{"formula": "amorphous Hf-Si-Al-O (cation ratio Hf:Si:Al = 59:26:15)", "xc": "ML-r²SCAN with HSE06's shift", "remark": "a learned potential made the glass; this method failed a lab check", "predicted E_Tauc [eV]": 5.78}
{"formula": "amorphous lanthanum-titanium-tellurium-selenium (29 at.% La, 11 at.% Ti, 7 at.% Te and 53 at.% Se)", "xc": "ML-r²SCAN with HSE06's shift", "remark": "a learned potential made the glass; this method failed a lab check", "predicted E_Tauc [eV]": 2.14}
{"formula": "amorphous Si60Al26B10Mo4 oxynitride with 22% N", "xc": "ML-r²SCAN with HSE06's shift", "remark": "a learned potential made the glass; this method failed a lab check", "predicted E_Tauc [eV]": 4.87}
{"formula": "amorphous Si32.7Y8.7O19.4N39.3", "xc": "ML-r²SCAN with HSE06's shift", "remark": "a learned potential made the glass; this method failed a lab check", "predicted E_Tauc [eV]": 4.46}